Estimates, from a fitted model

Columns: ML-estimated band gap [eV]; ML-estimated highest zone-centre phonon frequency [cm-1]; ML-estimated polycrystalline bulk modulus [GPa]; ML-estimated atomic volume Ω [Å³]
Pt$_{0.97}$S$_{1.98}$Se$_{0.02}$ = 0.9 350 49.6 18.28
Ga5Ge(EuO3)4 = 2.2 740 109 14.86
SrAl$_6$Si$_3$C$_4$ = 1.0 720 121 14.25
Na$_2$CN$_2$ (sodium carbodiimide) = 4.5 2000 40.2 13.63
KBaB$_{4.95}$Li$_{0.05}$O$_9$ = 4.4 1500 34.9 12.41
AsZn$_{1.94}$Mg$_{0.06}$N$_3$ [P6$_3$mc] = 2.9 840 160 11.70
Cd3Sb1.6P0.4 = 0.19 230 49.2 27.5
EuGdMoO$_6$ = 3.2 860 124 13.41
VAg$_3$Se$_4$ = 1.1 340 23.9 26.4
RbCdSnO$_3$F = 3.7 730 83 15.88
RbBa2LaBr2O3 = 4.9 480 37.2 25.9
Li3As3(BO6)2 = 5.5 1000 63 10.77
Ge$_{0.3}$Ca$_{0.7}$Se = 2.1 240 47.5 25.6
KCo$_2$Se$_3$ = 0.58 280 24.9 23.3
Cd0.5Zn0.5Ga2Se4 = 2.4 270 44.6 24.6
EuLiAsSe$_4$ = 1.3 320 32.0 25.2
Ba$_3$Bi$_2$P$_4$S$_{16}$ = 2.5 570 27.7 25.6
Tl$_2$PtI$_6$ = 1.2 180 18.1 36.7
Cd$_{0.01}$Mg$_{0.99}$La$_2$O$_6$ = 4.2 790 122 12.87
NaIn$_3$Te$_{0.25}$S$_{4.75}$ = 2.3 330 51 22.2
Y$_3$B$_5$O$_{12}$ [Ia$\bar{3}$d] = 6.8 1200 184 9.90
NaSbAs2Se6 = 1.4 280 22.8 26.3
Pb$_{0.33}$Ru$_{0.67}$O$_2$ = 0.34 680 106 13.20
ordered Al$_{0.5}$Ga$_{0.5}$Cl$_2$ = 5.0 500 10.0 28.2